# A fitted model's guesses for real and hypothetical materials

Within ML-r²SCAN, the (010) surface of potassium plutonium tin sulfide K₄Pu₂SnS₉ (Cm) is found to have a surface energy of 0.30 J/m2.
a-BAlMgZrOxNy (B:Al:Mg:Zr = 33:29:19:19, O:N = 66:34) was studied in ML-r²SCAN+rVV10 (remark: a learned potential made the glass), where its Young's modulus equals 122 GPa.
The (02-21) surface of Mg2Cd2SeS3 (R3m) was studied in ML-r²SCAN, where its ionization energy equals 6.02 eV.
the NaNbO₃–LaₓY₁₋ₓScO₃ (x = 0.5) heterointerface, pseudomorphic on SrTiO₃(001) was studied in an ML model of a dielectric-dependent hybrid + SOC (remark: this method failed a lab check), where its electron barrier from the first layer into the second equals 3.09 eV.
a-Sb₀.₅₂Se₀.₄S₀.₀₈ was studied in ML-r²SCAN+rVV10 (remark: a learned potential made the glass), where its formation energy equals -0.11 eV/atom.
The (001) surface of ruthenium zinc phosphide Ru₄ZnP₂ (Pnma) was studied in an ML model of the study of adsorption in HSE06+D4 (starting from r²SCAN's structures), where its adsorption energy of H2O by HSE06+D4 equals -0.59 eV.
Within ML-r²SCAN+rVV10, intermetallic Ca₃LaBi₃ (410) (P2₁3) is found to have a surface energy of 0.84 J/m2.
Within ML-r²SCAN+rVV10 with HSE06 band edges, MgO (001) (rock salt type) covered by Pt (001) is found to have an electron barrier of 4.21 eV.
Within an ML model of the study of adsorption in HSE06+D4 (starting from r²SCAN's structures), Ti₃Fe₃NiH₂O₁₃ (11̄1) (P1) is found to have an adsorption energy of OH by HSE06+D4 of 0.71 eV.
Within ML-r²SCAN, Y₂Ti₈Nb₅SiBi₄ (P2/m) is found to have a plasma frequency of 1.94 eV.
the In₀.₀₆₂₅Ga₀.₉₃₇₅P₀.₉₃₇₅Sb₀.₀₆₂₅–AlAs₁₋ₓPₓ (x = 0.375) heterointerface, pseudomorphic on In₀.₃₇₅Al₀.₆₂₅As(001) was studied in ML-HSE06 + SOC (remark: this method failed a lab check), where its electron barrier from the first layer into the second equals -0.02 eV.
the titanium technetium tin oxide Ti₅Tc₂SnO₁₆ (I4₁md) was studied in ML-r²SCAN, where its estimated band gap equals 1.06 eV.
Within ML-r²SCAN with hybrid band edges, an amorphous GaScO₃ gate dielectric on GaN (remark: a learned potential made the glass; this method failed a lab check) is found to have an electron barrier of 1.18 eV.
Within ML-r²SCAN, PtSeI (Pmmn) is found to have an estimated band gap of 0.00 eV.
Within ML-r²SCAN, LaS on CdSe(0001) is found to have an interface energy of -0.64 J/m².
the calcium sodium telluride CaNa₂Te₂ (Pmna) was studied in ML-r²SCAN+rVV10 (remark: without LO-TO splitting), where its top optical phonon equals 210 cm-1.
a NbO (100)/Pd₂Ge (101̄0) stack was studied in ML-r²SCAN+rVV10 (remark: this method failed a lab check), where its work of separation equals 3.55 J/m².
Within ML-r²SCAN+rVV10 with HSE06 band edges, fcc Co (111) on a 6H SiC (101̄0) substrate (remark: this method failed a lab check) is found to have an electron barrier of 1.59 eV.
Within ML-r²SCAN, intermetallic YMnAg₄Bi₂ (P4/mmm) is found to have a shear modulus of 17.6 GPa.
WO₃ (001) (monoclinic tungsten trioxide type) covered by Ir (111) was studied in ML-r²SCAN+rVV10 with HSE06 band edges, where its electron barrier equals 0.31 eV.
bilayer Hf5P2Se4 was studied in ML-r²SCAN+rVV10 (remark: this method failed a lab check), where its work of separation equals 0.386 J/m².
C13H18N4O2 (P-1) was studied in ML-r²SCAN+rVV10, where its estimated band gap equals 3.15 eV.
Sr₃P₃O₁₀Br (Pnma) was studied in ML-HSE06, where its estimated band gap equals 6.72 eV.
intermetallic Ba₃HgIn (Pmc2₁) was studied in ML-r²SCAN, where its bulk modulus equals 18.1 GPa.